Learned estimates of DFT results for possibly hypothetical materials

Ba6P2S3 (space group C2/m) by ML-DFT (r2SCAN) -> electronic permittivity by r2SCAN 5.43
BeZnGe2Sb4 (space group I-4), (121) surface by ML-DFT (r2SCAN) -> surface energy 0.68 J/m2
amorphous As70Y30 oxide by ML-hybrid DFT (HSE06) (remark: a learned potential made the glass) -> predicted gap with tail states 4.68 eV
Si0.66Sr0.34O1.66 glass by an ML model of a learned potential -> density 3.09 g/cm³
cubic PbSe(111) grown on monoclinic BiVO4(010) by ML-r2SCAN+rVV10 with HSE06 band edges -> valence offset (film less substrate) 3.09 eV
C16H14N2O4Pb (space group P-1) by ML-r2SCAN+rVV10 -> predicted band gap 2.79 eV
a-HfO2 with a largely disordered Ru3Lu overlayer, with 2 O/nm² at the interface by ML-DFT (r2SCAN) (remark: a learned potential made the glass) -> unrelaxed work of separation 3.93 J/m²
TeMoO6 (space group Amm2), paired Mo-on-Te and Te-on-Mo antisites, charge: 0 by ML-DFT (r2SCAN) -> energy to exchange two nearby atoms 0.09 eV
Be2SiSnAs3N (space group I-4), lithium substituting for beryllium by ML-hybrid DFT (HSE06) (remark: further charges may be stable) -> transition level above valence band (0/-1) 0.04 eV
Be2Bi2O5 (space group Pnma), at 300 K by ML-DFT (r2SCAN) -> isotopically pure lattice thermal conductivity 2.94 W/(m K)
SnHfTeS (space group P3m1) by ML-optB86b-vdW -> formation energy -0.82 eV/atom
BaCaNbAsO3 (space group P-1), (111) surface by ML-r2SCAN+rVV10 -> ionization energy 3.58 eV
germanium monosulfide (space group Pnma), fluorine substituting for sulfur by ML-r2SCAN+rVV10 with HSE06 band edges (remark: further charges may be stable) -> transition level above valence band (0/-1) 1.21 eV
Sr2NiSeO6 (space group P21/c) by ML-r2SCAN+U (remark: without LO-TO splitting) -> highest zone-center phonon frequency 738 cm-1
Sc2Fe4Cu2Sb7 (space group C2/m) by ML-DFT (r2SCAN) -> phonon-limited resistivity at 300 K 82 μΩ cm
Zr2Pd/InAlAs2(001) stack by ML-r2SCAN with HSE06 band edges (remark: this method failed a lab check) -> electron barrier 0.41 eV